ML-r2SCAN+rVV10 gives the point defect V_Se^0 in ordered Sn0.125Ge0.875Se (R3m, no. 160) (Se-rich) a formation energy of 2.2 eV.
ML-HSE06 + SOC predicts that Si0.75Ge0.25/Si on Si0.96Ge0.04(110) (remark: this method failed a lab check) has a valence band offset Ev(Si0.75Ge0.25) − Ev(Si) of 0.3 eV.
ML-DFT-r2SCAN predicts that BaIrSn2 (Cmcm) has a heat of formation of -0.6 eV atom⁻¹.
ML-r2SCAN and r2SCAN+rVV10 gives BaAg2SnTe2S2 (C2, no. 5) a high-frequency dielectric constant ε∞ of 7.7.
ML-r2SCAN+rVV10 with HSE06 band edges predicts that the PdS2 monolayer/Cu(111) interface (remark: this method failed a lab check) has a φBn of 0.6 eV.
ML-r2SCAN+rVV10 with HSE06 band edges predicts that Pd(111) on GaN(11−20) (wurtzite structure) has a φBn of 1.6 eV.
ML-r2SCAN+rVV10 with HSE06 band edges gives P-3m1 BaMg2Sb2(0001) with a Fm-3m TiN(100) overlayer (remark: this method failed a lab check) a φBn of 0.3 eV.
ML-DFT-HSE06 gives the (1 1 1) surface plane of C19H17NO2 (P-1, no. 2) (from the bulk band edges) an ionization potential of 5.8 eV.